Rough figures, taken from calculations and perturbed at random.

For the Na-vacancy pair (Na_Zn–Vac_S) in sphalerite (zinc monosulfide), approximate HSE06 hybrid DFT gives the metastable E_CBM - E(0/−1) as about 1.31 eV.
Question: For Si0.75Ge0.25 on (110) Si with Mg substitution for either Ge or Si at the interface (areal density 1.19 × 10¹⁴ cm⁻²) (remark: another sort of site lies lower; the alloy is an ordered stand-in), what is the E_rel of an interstitial in bulk Si vs. the main interface site in approximate r2SCAN meta-GGA? Answer: -0.05 eV.
The approximate r2SCAN meta-GGA functional places the upper bound to the energy barrier for migration in three dimensions for Br migration by the interstitial mechanism in HfZrO4 (Pc, ordered ferroelectric, charge +1) at about 2.66 eV.
Next is the Sn-Sn pair (Sn_C–Sn_C) in cubic carbon (C) (#227) (remark: Sn_C–Sn_C(-2) may not be converged), where approximate r2SCAN meta-GGA puts the metastable E(−1/−2) - E_VBM at 3.92 eV.
The approximate r2SCAN meta-GGA number for the E(+3/+1) - E_VBM of the vacancy-H pair (Vac_O–H_i) in orthorhombic disilicon dinitride oxide (Si2N2O) (#36) (remark: v_O–H_i(+3) is lower with its parts further apart; the atom fills the vacancy) is -0.64 eV.
